Surrogate-model predictions for materials that may not exist (not simulated directly):

We ran ML-r²SCAN on Ba in Al at 750 K and found that its free energy of segregation to grain boundaries is -2.21 eV.

We ran ML-r²SCAN on Zr in Al at 400 K and found that its free energy of segregation to grain boundaries is -0.47 eV.

We ran ML-r²SCAN on a solid solution of bromine in iridium at a temperature of 600 K and found that its free energy of segregation to grain boundaries is -1.80 eV.

We ran ML-r²SCAN on V in Rh at 850 K and found that its free energy of segregation to grain boundaries is -0.12 eV.

When a solid solution of arsenic in rhodium at a temperature of 450 K is calculated with ML-r²SCAN, the free energy of segregation to grain boundaries is -0.90 eV.

We ran ML-r²SCAN on Sb in Co at 400 K and found that its free energy of segregation to grain boundaries is -0.70 eV.

We ran ML-r²SCAN on a solid solution of selenium in ruthenium at a temperature of 450 K and found that its free energy of segregation to grain boundaries is -1.26 eV.

When a solid solution of tin in titanium at a temperature of 900 K is calculated with ML-r²SCAN, the free energy of segregation to grain boundaries is -0.23 eV.

When a solid solution of nitrogen in nickel at a temperature of 750 K is calculated with ML-r²SCAN, the free energy of segregation to grain boundaries is -0.82 eV.

We ran ML-r²SCAN on a solid solution of osmium in palladium at a temperature of 600 K and found that its free energy of segregation to grain boundaries is -0.19 eV.

When a solid solution of chlorine in silver at a temperature of 600 K is calculated with ML-r²SCAN, the free energy of segregation to grain boundaries is -0.49 eV.

When a solid solution of lead in palladium at a temperature of 750 K is calculated with ML-r²SCAN, the free energy of segregation to grain boundaries is -0.32 eV.

When Tl in Cu at 900 K is calculated with ML-r²SCAN, the free energy of segregation to grain boundaries is -0.72 eV.

When a solid solution of germanium in copper at a temperature of 550 K is calculated with ML-r²SCAN, the free energy of segregation to grain boundaries is -0.39 eV.

When a solid solution of chromium in palladium at a temperature of 800 K is calculated with ML-r²SCAN, the free energy of segregation to grain boundaries is -0.05 eV.